Estimated by a model fitted to DFT

With ML-HSE06, we obtain for the 1NN complex of the N interstitial with the H interstitial in β-Si3N4 in P63/m (remark: shallow levels aren't counted) a E_C − ε(0/-2) of 2.24 eV.
With ML-estimated HSE06, we obtain for substitutional Sn on the Hf site paired with an interstitial C atom at nearest-neighbour distance in monoclinic HfO2 (remark: shallow levels aren't counted) a distance of the -2/-4 level below the conduction band of 0.79 eV.
Calculations on Mg on the Zr sublattice adjacent to the Nb_Zr substitutional defect in zircon, ZrSiO4 with ML-predicted HSE06 (remark: shallow levels aren't counted) yield a +1/-1 thermodynamic level below the CBM of 5.73 eV.
With surrogate HSE06, we obtain for the Fe_Al-S_N complex in wurtzite AlN (remark: shallow levels aren't counted) a transition level below conduction band (0/-1) of 0.03 eV.
Calculations on C on O's site next to interstitial Fe in α-Al2O3 with ML-estimated HSE06 (remark: shallow levels aren't counted) yield a +8/+6 level below the conduction band minimum of 7.54 eV.
With estimated HSE06, we obtain for C on Al's site next to Mo on Al's site in zinc-blende AlAs (remark: shallow levels aren't counted) an energy of the +1/0 transition below the conduction band bottom of 0.84 eV.
Calculations on the first-neighbour pair formed by a vacancy left by a missing P atom and an extra Na atom between lattice sites in zinc-blende GaP with ML-estimated HSE06 (remark: shallow levels aren't counted) yield a transition level below conduction band (+2/0) of 1.43 eV.
Calculations on boron substituting for gallium paired with lanthanum substituting for gallium in crystalline InGaZnO4, with Ga and Zn ordered in rows with ML-HSE06 (remark: shallow levels aren't counted) yield a +1/0 transition level relative to the CBM (downward) of 2.36 eV.
Calculations on an O interstitial beside substitutional B on the Si sublattice in alpha-quartz SiO2 in P3221 with ML-HSE06 (remark: shallow levels aren't counted) yield a charge transition level (-1/-3) below the conduction band minimum of 2.29 eV.
With ML-predicted HSE06, we obtain for Be on Zr's site next to W on Hf's site in Hf0.5Zr0.5O2 in hafnia's polar orthorhombic form, with Hf and Zr in alternate (001) planes (remark: shallow levels aren't counted) an energy of the -5/-6 transition below the conduction band bottom of 0.06 eV.
With ML-estimated HSE06, we obtain for Fe on Ge's site next to Si on Ge's site in rutile GeO2 in P42/mnm (remark: shallow levels aren't counted) a +1/0 transition level relative to the CBM (downward) of 2.98 eV.
With ML-predicted HSE06, we obtain for Br substituting for As with a single N interstitial as its nearest neighbour in zinc-blende BAs (remark: shallow levels aren't counted) a ε(0/-1) measured down from the conduction band edge of 0.04 eV.